Every entry in this file is a machine-learned estimate of what the listed functional would return, not a calculated or measured result. Some random noise has been added.

Checked the ML-estimated HSE06 complex binding energy (sum of the two neutral formation energies minus that of the neutral pair) for the N interstitial paired with substitutional Nb on the W site at nearest-neighbour distance in WSe2 (P63/mmc) and got about 0.5 eV.
In the case of interstitial Fe at an interface site in the amorphous Nb0.9Ti0.1O2.45/SiGe(001) stack (remark: an idealized interface; a learned potential made the glass), the energy of segregation (dopant at the optimal interface site minus dopant in the semiconductor) from ML-estimated r2SCAN is -0.1 eV.
The value we adopt for the ML-estimated r2SCAN work of separation after relaxation of Pd(111) on IrO2(110) (rutile structure) with 3.8 atoms of N per square nanometre where the two meet (remark: not checked against measurements) is 1.4 J/m².
Q: What is the ML-estimated HSE06 pair binding energy (energy of the isolated neutral defects minus that of the neutral pair) for the 1NN complex of Na on the Si sublattice with Br substituting for C in 4H-SiC? A: 5.0 eV.
Estimated binding energy (drop in energy from two distant neutral defects to one neutral pair) for substitutional Zr on the Ge site next to C substituting for Ge in Ge (ML-estimated HSE06): 1.39 eV.
With the ML-estimated HSE06 functional, the pair binding energy for an interstitial Pt atom and the C_i defect in adjacent positions in the zinc-blende ZnS lattice (remark: all defects neutral) works out to 3.05 eV.
Q: What is the ML-estimated r2SCAN relaxed work of separation (cost per unit area of detaching the film, with the impurity on the more favourable face) for Mo(110) bonded to tetragonal zirconia-type ZrO2(001) with 8.9 atoms of B per square nanometre in between (remark: not checked against measurements)? A: 1.5 J/m2.
Modelling Sr at a site normally held by Al immediately neighbouring one Au atom in an interstitial position in AlN with ML-estimated HSE06, one finds that the binding energy (neutral pair relative to its separate neutral parts, positive if bound) is about 1.59 eV.
ML-estimated r2SCAN predicts the work of separation for Ir(111) deposited over 1/3 ML of F on β-YF3-type YF3(111) (remark: not checked against measurements) to be 0.73 J/m².
Density functional theory with ML-estimated HSE06 puts the pair binding energy for vanadium at a site normally held by Ge adjacent to one Zr atom in an interstitial position in SiGe (remark: all defects neutral) at 1.93 eV.
For a complex of an extra Ag atom between lattice sites and an interstitial Ni atom at nearest-neighbour separation in Cu2O (Pn-3m), the pair binding energy (energy of the isolated neutral defects minus that of the neutral pair) expected from ML-estimated HSE06 is 1.5 eV.
Evaluating the neutral-state binding energy for substitutional W on the Cu site with an extra H atom between lattice sites as its nearest neighbour in Cu2O (Pn-3m) with ML-estimated HSE06 gives about 1.92 eV.
ML-estimated r2SCAN work of separation (relaxed separated slabs minus the joined interface, per unit area, with the impurity on its preferred side) for a film of Pd(001) on rock salt-type MgO(110) with Cr at 9.4 atoms per nm² at the interface (remark: not checked against measurements): 2.43 J/m².
The ML-estimated HSE06 prediction for the binding energy (neutral pair relative to its separate neutral parts, positive if bound) of the nearest-neighbour configuration of the Sb_Si substitutional defect and a single Fe interstitial in silicon is about 0.3 eV.
Here the segregation energy per dopant atom for Sn on a host lattice site placed at the Ni3Sb (relaxed from COD 1537947)-on-Si(001) interface (remark: an idealized interface) is given by ML-estimated r2SCAN as about -0.2 eV.
